Surrogate-model predictions

crystal & functional & work of separation [J/m²] \\
\hline
AlB$_{2}$(0001)/Mg(0001) interface & ML-r2SCAN+rVV10 & 2.44 \\